Learned estimates of DFT results for materials that may not exist

Ba5S8 (space group C2/m)
functional: ML-r2SCAN
phonon contribution to the Helmholtz free energy (T = 600 K): -184 meV atom⁻¹

MgHfBr6 (space group P-31c)
functional: ML-r²SCAN+U+rVV10
phonon contribution to the Helmholtz free energy (T = 600 K): -211 meV atom⁻¹

Zr2GeAu3 (space group I-42m)
functional: ML-r2SCAN
phonon contribution to the Helmholtz free energy (T = 600 K): -204 meV atom⁻¹

MnAl3Cd3Cu3Se10 (space group P-1)
functional: ML-r²SCAN+rVV10
phonon contribution to the Helmholtz free energy (T = 600 K): -178 meV atom⁻¹

Ca2BeN2 (space group P2_1/c)
functional: ML-r2SCAN
phonon contribution to the Helmholtz free energy (T = 600 K): -31 meV atom⁻¹

TiS (space group Pnma)
functional: ML-r2SCAN
phonon contribution to the Helmholtz free energy (T = 600 K): -78 meV atom⁻¹

CuAs2 (space group P2/c)
functional: ML-r2SCAN
phonon contribution to the Helmholtz free energy (T = 600 K): -169 meV atom⁻¹

Ba3SrCd2O9 (space group P63/mmc)
functional: ML-r²SCAN+U
phonon contribution to the Helmholtz free energy (T = 600 K): -127 meV atom⁻¹

AgBr (space group P42/ncm)
functional: ML-r²SCAN+rVV10
phonon contribution to the Helmholtz free energy (T = 600 K): -278 meV atom⁻¹

Er2MgIn4O10 (space group P21/c)
functional: ML-r2SCAN
phonon contribution to the Helmholtz free energy (T = 600 K): -64 meV atom⁻¹

ZrP (space group I41md)
functional: ML-r2SCAN
phonon contribution to the Helmholtz free energy (T = 600 K): -97 meV atom⁻¹

PH20C17NO (space group P1)
functional: ML-r2SCAN
phonon contribution to the Helmholtz free energy (T = 600 K): 141 meV atom⁻¹

Sr2GdCu2TeO8 (space group P4/mbm)
functional: ML-r2SCAN
phonon contribution to the Helmholtz free energy (T = 600 K): -85 meV atom⁻¹

Bi3Al5S12 (space group Ia-3d)
functional: ML-r2SCAN
phonon contribution to the Helmholtz free energy (T = 600 K): -123 meV atom⁻¹

InCr(BO3)2 (space group R-3)
functional: ML-r²SCAN+U
phonon contribution to the Helmholtz free energy (T = 600 K): 25 meV atom⁻¹

Ni3Zn (space group Pm-3m)
functional: ML-r2SCAN
phonon contribution to the Helmholtz free energy (T = 600 K): -124 meV atom⁻¹